Estimates for ideal, clean interfaces

film of bcc Cs (110) on zinc-blende AlSb (110); surrogate r2SCAN+rVV10 (remark: this method failed a lab check: work of separation); interface separation energy 0.74 J/m2